ML estimates (not simulated directly)

According to ML-r2SCAN+U on a learned potential's paths, O migration by the vacancy mechanism in Co2O3 (R-3c) (charge: -2, path: the easiest) has an activation energy for migration of 2.5 eV. According to ML-r2SCAN+rVV10 on a learned potential's paths, N migration by the interstitial mechanism in C12N2F10 (C2/c) (charge: 2, path: the easiest) has an activation energy for migration of 0.7 eV. According to ML-HSE06 on a learned potential's paths, S vacancy (v(S)) diffusion in cubic Be15WS16 (I-43m, No. 217) (ion charge: -2, path: the easiest) has an activation energy for migration of 2.1 eV. At the ML-HSE06 on a learned potential's paths level, N vacancy (v(N)) diffusion in orthorhombic Sr3ScInN4 (Fdd2, No. 43) (ion charge: -3, path: the easiest) shows an activation energy for migration of 1.3 eV. At the ML-HSE06 on a learned potential's paths level, O vacancy (v(O)) diffusion in cubic La2Ti2O7 (Fd-3m, No. 227) (ion charge: -2, path: the easiest) shows an activation energy for migration of 0.4 eV. At the ML-r2SCAN on a learned potential's paths level, Si migration by the vacancy mechanism in Pd4SiAs (Pnma) (path: the easiest) shows an activation energy for migration of 1.3 eV. At the ML-HSE06 on a learned potential's paths level, Mg migration by the interstitial mechanism in Mg2PbO4 (P4122) (charge: 2, path: the easiest) shows an activation energy for migration of 0.5 eV. According to ML-r2SCAN on a learned potential's paths, Ta vacancy (v(Ta)) diffusion in cubic Ta3In (Pm-3n, No. 223) (path: the easiest) has an activation energy for migration of 0.9 eV.